Values estimated by a neural network for possibly hypothetical materials (not first-principles results).

(211)-oriented Fe6Ge2N surface (P4/mmm) by an ML model of the study of adsorption in HSE06+D4 (starting from r2SCAN's structures) -> ΔE_ads of H (HSE06-D4) -0.83 eV
(101)-oriented TaAuAl surface (P4/nmm) by an ML model of the study of adsorption in HSE06+D4 (starting from r2SCAN's structures) -> ΔE_ads of H (HSE06-D4) -0.91 eV
(111)-oriented Pt9CuSb2 surface (P4/mmm) by ML-RPBE -> Ead of N using RPBE 0.60 eV
(10-10)-oriented HfTi2CN2 surface (P-3m1) by ML-RPBE -> DFT-RPBE CO adsorption energy -1.21 eV
(041)-oriented Pt2TiAl surface (Cmcm) by ML-r²SCAN -> nitrogen adsorption energy calculated with the r²SCAN functional -1.25 eV
(210)-oriented AgCuZnPtS4 surface (Pna2_1) by ML-RPBE -> DFT-RPBE CO adsorption energy -0.84 eV
(102)-oriented ZnGa12Ag6Sn12Au surface (P4/mmm) by ML-r²SCAN -> *CO adsorption energy ΔE from r2SCAN -0.32 eV
(11-20)-oriented Nb5Ni3 surface (R3m) by an ML model of the study of adsorption in HSE06+D4 (starting from r2SCAN's structures) -> ΔE_ads of O (HSE06-D4) -2.88 eV
LaMoAs (P-62m), (11-21) surface by ML-r²SCAN -> *OH adsorption energy ΔE from r2SCAN -2.37 eV
(120)-oriented HfAl4ZnC6 surface (Pmn2_1) by an ML model of the study of adsorption in HSE06+D4 (starting from r2SCAN's structures) -> CO adsorption energy (HSE06+D4) -1.72 eV
(111)-oriented La6PN4 surface (Cmcm) by an ML model of the study of adsorption in HSE06 (starting from r2SCAN+rVV10's structures) -> adsorption energy E_ads of CO calculated with the HSE06 hybrid functional -2.10 eV
(100)-oriented SiNiIn6 surface (Pmn2_1) by an ML model of the study of adsorption in HSE06 (starting from r2SCAN's structures) -> sulfur adsorption energy calculated with the HSE06 hybrid functional -0.85 eV